Predictions of a model fitted to DFT

With an ML model of a dielectric-dependent hybrid with spin–orbit coupling, we obtain for β-Al1.25In0.25Ga0.5O3/β-Al0.75Ga1.25O3 on β-Ga2O3(001) (remark: this method failed a lab check) a valence-band offset (β-Al1.25In0.25Ga0.5O3 minus β-Al0.75Ga1.25O3) of -0.2 eV.